# Estimates from a network trained on simulations for known or invented materials

Pmc21 AlGaN2(010) [wurtzite (10-10)] on Pnma Rb2ZnCl4(001) by ML-r2SCAN+rVV10 with HSE06 band edges → valence offset (film less substrate) 2.1 eV
Sc2O3(110) [Ia-3]/Ga4GeO8(001) [C2/m] heterointerface by ML-r2SCAN+rVV10 with HSE06 band edges → valence offset (film less substrate) 0.2 eV
P-4m2 InGaSb2(100) [zincblende (110)] on P6222 CrSi2(10-10) by ML-r2SCAN+rVV10 with HSE06 band edges → valence offset (film less substrate) 0.1 eV
PbTiO3(100) [Pm-3m]/SiO2(10-10) [P3221] heterointerface, fit 3 by ML-r2SCAN+rVV10 with HSE06 band edges → valence offset (film less substrate) 1.9 eV
Fm-3m Rb2O(110) on Fd-3m Si(111) by ML-r2SCAN+rVV10 with HSE06 band edges → valence offset (film less substrate) -1.3 eV
Pnma GdAlO3(001) on Pmc21 ScAlN2(110) [wurtzite (10-10)] by ML-r2SCAN+rVV10 with HSE06 band edges (remark: 4f levels left out) → valence offset (film less substrate) -1.9 eV
InTaO4(110) [P2/c]/KZnF3(110) [Pm-3m] heterointerface by ML-r2SCAN+rVV10 with HSE06 band edges → valence offset (film less substrate) 0.6 eV
TiO2(112) [I41/amd]/GeAsSe(001) [Pnna] heterointerface by ML-r2SCAN+rVV10 with HSE06 band edges → valence offset (film less substrate) -2.2 eV